Surrogate-model predictions for real and hypothetical materials (not first-principles results):

a-Pb9Ge33Se58 / ML-DFT (r2SCAN) (remark: a learned potential made the glass) / DC dielectric constant 13.2
amorphous 51.4ZrO2·39.3HfO2·4.9Al2O3·4.4Ta2O5 / ML-DFT (r2SCAN) (remark: a learned potential made the glass) / DC dielectric constant 20.5
amorphous Si56Ge22B22 oxide / ML-DFT (r2SCAN) (remark: a learned potential made the glass) / DC dielectric constant 4.09
amorphous Ge51Si11As4La34 / ML-DFT (r2SCAN) (remark: a learned potential made the glass) / DC dielectric constant 22.4
a-P0.5Si0.27Hf0.23O1.01N0.827 / ML-DFT (r2SCAN) (remark: a learned potential made the glass) / DC dielectric constant 8.8
amorphous 50.4Nb2O5·49.6TiO2 / ML-DFT (r2SCAN) (remark: a learned potential made the glass) / DC dielectric constant 26.7
amorphous Mg93Zr7 oxide / ML-DFT (r2SCAN) (remark: a learned potential made the glass) / DC dielectric constant 11.2
a-Al0.55Si0.24B0.15Zr0.06O1.283N0.244 / ML-DFT (r2SCAN) (remark: a learned potential made the glass) / DC dielectric constant 7.7
amorphous 34.8Ta2O5·36.4TiO2·16.7Ga2O3·12.1SiO2 / ML-DFT (r2SCAN) (remark: a learned potential made the glass) / DC dielectric constant 16.1
amorphous Ni66B34 oxynitride with 25% N / ML-DFT (r2SCAN) (remark: a learned potential made the glass) / DC dielectric constant 9.9
amorphous La54Sn35In11 oxide / ML-DFT (r2SCAN) (remark: a learned potential made the glass) / DC dielectric constant 19.9
a-Sb44Te6Se50 / ML-DFT (r2SCAN) (remark: a learned potential made the glass) / DC dielectric constant 30.5
a-Ti0.87Sn0.13O1.24N0.507 / ML-DFT (r2SCAN) (remark: a learned potential made the glass) / DC dielectric constant 32.9
a-Al0.52Zr0.36Lu0.12O0.705N0.65 / ML-DFT (r2SCAN) (remark: a learned potential made the glass) / DC dielectric constant 17.3
amorphous Ti77Ni23 oxide / ML-DFT (r2SCAN) (remark: a learned potential made the glass) / DC dielectric constant 28.2
amorphous Si95H5 at 2.445 g/cm³ / ML-DFT (r2SCAN) (remark: a learned potential made the glass) / DC dielectric constant 17.2
amorphous Ta87Si13 oxynitride with 23% N / ML-DFT (r2SCAN) (remark: a learned potential made the glass) / DC dielectric constant 19.1
amorphous Fe64Al36 oxide / ML-DFT (r2SCAN) (remark: a learned potential made the glass) / DC dielectric constant 12.5
amorphous 47.7TiO2·21.9Nb2O5·10.6Ta2O5·19.9HfO2 / ML-DFT (r2SCAN) (remark: a learned potential made the glass) / DC dielectric constant 23.5
a-Si0.47Ba0.38Ta0.15O1.499N0.13 / ML-DFT (r2SCAN) (remark: a learned potential made the glass) / DC dielectric constant 10.7
amorphous 62HfO2·38CaO / ML-DFT (r2SCAN) (remark: a learned potential made the glass) / DC dielectric constant 16.5
amorphous 70.9In2O3·18.8SnO2·10.3GeO2 / ML-DFT (r2SCAN) (remark: a learned potential made the glass) / DC dielectric constant 15.7
amorphous 61.3Nb2O5·27.4SiO2·11.3ZrO2 / ML-DFT (r2SCAN) (remark: a learned potential made the glass) / DC dielectric constant 18.0
amorphous Si58Ta36B6 oxide / ML-DFT (r2SCAN) (remark: a learned potential made the glass) / DC dielectric constant 7.20
a-Si68N14O18 (ρ = 2.272 g/cm³) / ML-DFT (r2SCAN) (remark: a learned potential made the glass) / DC dielectric constant 12.2
a-Si0.75Ti0.17B0.08O1.817N0.096 / ML-DFT (r2SCAN) (remark: a learned potential made the glass) / DC dielectric constant 5.09
a-Si0.75Hf0.25O0.428N1.048 / ML-DFT (r2SCAN) (remark: a learned potential made the glass) / DC dielectric constant 10.9
amorphous 66.7SnO2·19.8Al2O3·9.9ZrO2·3.7Ga2O3 / ML-DFT (r2SCAN) (remark: a learned potential made the glass) / DC dielectric constant 13.3
amorphous Si61Sr24B15 oxide / ML-DFT (r2SCAN) (remark: a learned potential made the glass) / DC dielectric constant 6.26
amorphous 60.6SiO2·29K2O·10.3GeO2 / ML-DFT (r2SCAN) (remark: a learned potential made the glass) / DC dielectric constant 6.32
amorphous 48.1Al2O3·51.9CaO / ML-DFT (r2SCAN) (remark: a learned potential made the glass) / DC dielectric constant 9.8
amorphous 76.3ZnO·16.1WO3·7.5Ga2O3 / ML-DFT (r2SCAN) (remark: a learned potential made the glass) / DC dielectric constant 13.5